# Values estimated by a neural network (not simulated directly)

## YNi₃Bi₂Pt₃ in I4̄2m
ML-r²SCAN results
formation energy: -0.32 eV/atom

## Sr₆Ca₂Ga₃Fe₅O₂₄ in P2
ML-r²SCAN+U results
formation energy: -2.28 eV/atom